crystal; theory; remark; dens. [g/cc]
amorphous hafnium aluminum oxynitride (Al/(Hf+Al) = 0.07, N/(N+O) = 0.33); ML-r2SCAN+rVV10; a learned potential made the glass; 9.62
amorphous hafnium silicon phosphorus oxynitride (Si/(Hf+Si+P) = 0.38, P/(Hf+Si+P) = 0.11, N/(N+O) = 0.25); ML-r2SCAN+rVV10; a learned potential made the glass; 6.21
amorphous Ge0.74Zr0.15Ti0.07Bi0.04O1.98; ML-r2SCAN+rVV10; a learned potential made the glass; 4.13
amorphous Na49Mg20Al20Si11 oxide; ML-r2SCAN+rVV10; a learned potential made the glass; 2.65
amorphous Hf0.41Zr0.34Si0.14Al0.11O1.94; ML-r2SCAN+rVV10; a learned potential made the glass; 6.51
amorphous Al0.28Fe0.25Si0.38B0.09; ML-r²SCAN; a learned potential made the glass; 4.39
amorphous Nb0.64Ca0.18Si0.18O2.14; ML-r2SCAN+rVV10; a learned potential made the glass; 3.90
amorphous Ge0.22Sb0.03S0.75; ML-r2SCAN+rVV10; a learned potential made the glass; 2.59